Rough figures, taken from calculations and perturbed at random

crystal  space group  system  functional  E_bind ((Ga_Si–K_i)^0 from Ga_Si^1- + K_i^1+, positive = bound) [eV]
quartz (silica)  P3221  (Ga_Si + K_i) complex  approximate HSE06  1.43